Rough figures, taken from calculations and perturbed at random

ferroelectric orthorhombic HfO2, Sr(Hf)-N(O) pair; approximate HSE; E_bind ((N(O)-Sr(Hf)) (q = +2) formed from N(O) (q = +3) + Sr(Hf) (q = -1), energy cost of separating the pair): 2 eV